Surrogate-model predictions

monoclinic ZrO2, As on the O site paired with Ba on the Zr site by ML-HSE06 (remark: shallow levels aren't counted) → transition level above valence band (+3/+1) 2.38 eV
α-Al2O3 [R-3c], Mg on Al's site next to interstitial C by ML-predicted HSE06 (remark: shallow levels aren't counted) → ε(-2/-3) − E_V 5.95 eV
zinc-blende InP, complex of a Ti atom occupying an In site and a Fe atom at an interstitial site by surrogate HSE06 (remark: shallow levels aren't counted) → thermodynamic charge transition level (+1/0) from the valence band 1.04 eV
4H-SiC [P63mc], Lu on C's site next to a vacancy of Si by ML-predicted HSE06 (remark: shallow levels aren't counted) → transition level for -2/-3 relative to the VBM 3 eV
Hf0.5Zr0.5O2 in hafnia's polar orthorhombic form, with Hf and Zr in alternate (001) planes, one O atom in an interstitial position and the Be interstitial side by side by estimated HSE06 (remark: shallow levels aren't counted) → thermodynamic charge transition level (-2/-4) from the valence band 5.47 eV
w-AlN, Mn_Al substitutional defect adjacent to Cl occupying one N site by ML-HSE06 (remark: shallow levels aren't counted) → +2/+1 ionization level above the VBM 1.14 eV
hexagonal La2O3, Cr_i interstitial paired with an O_i interstitial by ML-predicted HSE06 (remark: shallow levels aren't counted) → +4/+2 ionization level above the VBM 1.4 eV
wurtzite GaN, W substituting for Ga with Sn on the Ga sublattice as its nearest neighbour by surrogate HSE06 (remark: shallow levels aren't counted) → thermodynamic charge transition level (+3/+2) from the valence band 1.38 eV
zinc-blende GaP, one Br atom in place of a host P atom next to Na substituting for Ga by estimated HSE06 (remark: shallow levels aren't counted) → transition level for -1/-2 relative to the VBM 2.23 eV
m-HfO2, P on Hf's site next to interstitial F by surrogate HSE06 (remark: shallow levels aren't counted) → position of the 0/-2 level above the VBM 4.3 eV
zinc-blende AlAs, Ca on Al's site next to In on Al's site by surrogate HSE06 (remark: shallow levels aren't counted) → transition level above valence band (+1/0) 0.07 eV
zinc-blende GaSb [F-43m], first-neighbour pair formed by one Sc atom in place of a host Ga atom and the Na-on-Ga substitution by ML-predicted HSE06 (remark: shallow levels aren't counted) → 0/-1 level relative to the VBM 0.09 eV